Machine-learning estimates, not calculations

Compound & Case & Functional & Migration barrier [eV] \\
\hline
4H-CSi & V_Si-mediated In_Si diffusion, singly positive & estimated r2SCAN & 5.77 \\